At the ML-r2SCAN+rVV10 with HSE06 band edges level, Ir (001)/lithium niobate-type LiTaO3 (11−20) shows a Schottky barrier to the conduction band of 1.94 eV. At the ML model of a dielectric-dependent hybrid+SOC level, β-In0.5Ga1.5O3/β-Al0.5In0.5GaO3 on β-AlGaO3(001) (remark: this method failed a lab check) shows a hole barrier from β-In0.5Ga1.5O3 into β-Al0.5In0.5GaO3 of -0.11 eV.